1. hafnium orthosilicate (HfSiO4) [I41/amd], Nb atom occupying a Hf lattice site: ML-r2SCAN with HSE06 band edges (remark: further charges may be stable) (0/+1) charge transition level above the VBM 3.7 eV
2. Ag2GaAlS4 [I-4], Sr atom occupying an Ag lattice site: ML-r2SCAN with HSE06 band edges (remark: further charges may be stable) (0/+1) charge transition level above the VBM 2.7 eV
3. indium(III) phosphate (InPO4) [Cmcm], H at an interstitial site: ML-r2SCAN with HSE06 band edges (remark: further charges may be stable) (0/+1) charge transition level above the VBM 4.0 eV
4. BaMg3TiN4 [Cm], Nb on Ba's site: ML-HSE06 (remark: further charges may be stable) (0/+1) charge transition level above the VBM 2.6 eV
5. Mg2P2Se6 [R-3], Br atom occupying a Se lattice site: ML-r2SCAN+rVV10 with HSE06 band edges (remark: further charges may be stable) (0/+1) charge transition level above the VBM 1.3 eV
6. CaGa2As2 [R-3m], Se atom occupying an As lattice site: ML-HSE06 (remark: further charges may be stable) (0/+1) charge transition level above the VBM 0.4 eV
7. GdSb3O9 [Cmcm], interstitial O: ML-r2SCAN with HSE06 band edges (remark: further charges may be stable) (0/+1) charge transition level above the VBM 1.6 eV
8. MgGeTe2 [R-3m], vanadium atom occupying a Mg lattice site: ML-r2SCAN+rVV10 with HSE06 band edges (remark: further charges may be stable) (0/+1) charge transition level above the VBM 0.1 eV
9. MgBeS2 [I-42d], vacant S site: ML-DD-RSH-CAM (remark: further charges may be stable) (0/+1) charge transition level above the VBM 3.1 eV
10. copper gallium selenide (CuGaSe2) [I-42d], Ga-on-Se antisite defect: ML-HSE06 (remark: further charges may be stable) (0/+1) charge transition level above the VBM 0.7 eV
11. potassium pentafluoroantimonate(III) (K2SbF5) [P21/c], K self-interstitial: ML-r2SCAN with HSE06 band edges (remark: further charges may be stable) (0/+1) charge transition level above the VBM 4.5 eV
12. LiC2O2 [C2/m], Br atom occupying an O lattice site: ML-DD-RSH-CAM (remark: further charges may be stable) (0/+1) charge transition level above the VBM 2.9 eV
13. Rb3MgF5 [I4/mcm], vacant F site: ML-HSE06 (remark: further charges may be stable) (0/+1) charge transition level above the VBM 5.9 eV
14. TlPrMo2O8 [Pbcn], Pr self-interstitial: ML-DD-RSH-CAM (remark: further charges may be stable; 4f levels left out) (0/+1) charge transition level above the VBM 4.5 eV
15. C3Hf7O20 [Cmmm], Sb atom occupying a Hf lattice site: ML-r2SCAN with HSE06 band edges (remark: further charges may be stable) (0/+1) charge transition level above the VBM 2.9 eV
16. BYF (BaY2F8) [C2/m], vacant F site: ML-DD-RSH-CAM (remark: further charges may be stable) (0/+1) charge transition level above the VBM 9.0 eV
17. Mg2HgCdS4 [I-42m], Sm on Hg's site: ML-HSE06 (remark: further charges may be stable; 4f levels left out) (0/+1) charge transition level above the VBM 2.6 eV
18. SrCS2 [R-3m], S vacancy: ML-r2SCAN with HSE06 band edges (remark: further charges may be stable) (0/+1) charge transition level above the VBM 1.5 eV
19. BaSi7P10 [P1], interstitial H: ML-HSE06 (remark: further charges may be stable) (0/+1) charge transition level above the VBM 1.3 eV
20. C18H32MgBr6O8 [C2], vacant O site: ML-DD-RSH-CAM (remark: further charges may be stable) (0/+1) charge transition level above the VBM 2.3 eV
21. Sn3O4 [P21/c], F on O's site: ML-HSE06 (remark: further charges may be stable) (0/+1) charge transition level above the VBM 2.2 eV
22. MgRh2Se4 [Fd-3m], Rh self-interstitial: ML-DD-RSH-CAM (remark: further charges may be stable) (0/+1) charge transition level above the VBM 0.9 eV
23. potassium telluride (K2Te) [Fm-3m], I atom occupying a Te lattice site: ML-r2SCAN+rVV10 with HSE06 band edges (remark: further charges may be stable) (0/+1) charge transition level above the VBM 2.8 eV
24. olivine-type calcium thiosilicate, P atom occupying a S lattice site: ML-HSE06 (remark: further charges may be stable) (0/+1) charge transition level above the VBM 1.2 eV